| formula | symmetry | functional | effective hole mass [mₑ] |
|---|---|---|---|
| orthorhombic MgO3Zn2 | Pca21, #29 | ML-r2SCAN | 2.5 |
| monoclinic P2Se6TlV | C2, #5 | ML-r2SCAN+rVV10 | 1.7 |